Ac3O6B [No. 36], temperature: 300 by ML-r²SCAN → Tr(κ_L)/3 of the isotopically pure material at room temperature (BTE, r2SCAN functional) 2.2 W m-1 K-1